Machine-learning estimates, not calculations

| Crystal | Space group | Case | Functional | Remark | Result |
|---|---|---|---|---|---|
| rutile GeO₂ | P4₂/mnm, no. 136 | Ge vacancy complexed with Li at an interstitial site | ML-predicted HSE06 hybrid DFT | shallow levels aren't counted | (2-/0) thermodynamic transition level above the valence band edge 1.27 eV |
| wurtzite GaN | P6₃mc, no. 186 | W substitutional on Ga complexed with interstitial N | ML-estimated HSE06 hybrid DFT | shallow levels aren't counted | (0/+) thermodynamic transition level above the valence band edge 2.39 eV |
| HfZrO4 | Pc | Ag on Hf's site next to interstitial K, an ordered alloy | ML-predicted HSE06 hybrid DFT | shallow levels aren't counted | (+/2+) thermodynamic transition level above the valence band edge 0.37 eV |
| zinc-blende GaAs | F-43m | Al on Ga's site next to As on Ga's site | surrogate HSE06 hybrid DFT | shallow levels aren't counted | (0/+) thermodynamic transition level above the valence band edge 0.8 eV |
| monoclinic HfO₂ | - | B substitutional on Hf complexed with a B substitutional on Hf | surrogate HSE06 hybrid DFT | shallow levels aren't counted | (4-/2-) thermodynamic transition level above the valence band edge 5.19 eV |
| theta-Al₂O₃ | - | F substitutional on O complexed with a Nb substitutional on Al | estimated HSE06 hybrid DFT | shallow levels aren't counted | (-/0) thermodynamic transition level above the valence band edge 5.6 eV |
| α-quartz SiO₂ | P3₂21, no. 154 | N substitutional on O complexed with Cu at an interstitial site | ML-predicted HSE06 hybrid DFT | shallow levels aren't counted | (+/2+) thermodynamic transition level above the valence band edge 0.73 eV |
| wurtzite AlN | - | Fe substitutional on Al complexed with interstitial N | surrogate HSE06 hybrid DFT | shallow levels aren't counted | (4-/2-) thermodynamic transition level above the valence band edge 5.43 eV |
| 2H-WSe₂ | - | Lu substitutional on W complexed with a Na substitutional on W | ML-predicted HSE06 hybrid DFT | shallow levels aren't counted | (-/0) thermodynamic transition level above the valence band edge 0.66 eV |
| beta-Ga2O3 | C2/m | Ag on Ga's site next to a vacancy of Ga | ML-estimated HSE06 hybrid DFT | shallow levels aren't counted | (-/0) thermodynamic transition level above the valence band edge 1.67 eV |
| zinc blende GaP | - | As substitutional on P complexed with a F substitutional on P | ML-estimated HSE06 hybrid DFT | shallow levels aren't counted | (0/+) thermodynamic transition level above the valence band edge 0.93 eV |
| 3C-SiC | F4̄3m, no. 216 | Al substitutional on Si complexed with F at an interstitial site | ML-HSE06 hybrid DFT | shallow levels aren't counted | (2-/0) thermodynamic transition level above the valence band edge 1.48 eV |
| wurtzite ZnO | P63mc | Si on Zn's site next to Zr on Zn's site | ML-estimated HSE06 hybrid DFT | shallow levels aren't counted | (2+/4+) thermodynamic transition level above the valence band edge 2.14 eV |
| diamond-cubic Ge | - | substitutional Ag impurity complexed with a substitutional S impurity | ML-predicted HSE06 hybrid DFT | shallow levels aren't counted | (-/0) thermodynamic transition level above the valence band edge 0.59 eV |